1. amorphous In₀.₄₇Zn₀.₃₆Ti₀.₁₂Sn₀.₀₅O₁.₄₁: ML-r2SCAN+rVV10 (remark: a learned potential made the glass) Young's modulus 106 GPa
2. Sr₃GeO₄ (P2₁/m, #11): ML-DFT-r2SCAN static dielectric constant 14.2
3. Ba₃Ca₂Ge₂N₆ (C2/c, #15), neutral missing N atom, N-rich: ML-DFT-r2SCAN formation energy 1.92 eV
4. Cs2NaScF6 (Fm-3m), (110) surface: ML-DFT-r2SCAN ionization potential 8.07 eV
5. Sr₃Rh(CN)₃ (P6₃/m, #176): ML-DFT-HSE06 estimated band gap 1.31 eV
6. MgReGa (Cmcm, #63): ML-DFT-r2SCAN shear modulus 68 GPa
7. BaCa₂MnPOCl₄(104) (P4/nmm, #129): ML-DFT-r2SCAN surface energy 0.41 J/m2
8. Pt₂Si (100)/SrO (100) interface, coincidence cell 2: ML-r2SCAN+rVV10 with HSE06 band edges (remark: this method failed a lab check) electron barrier 2.56 eV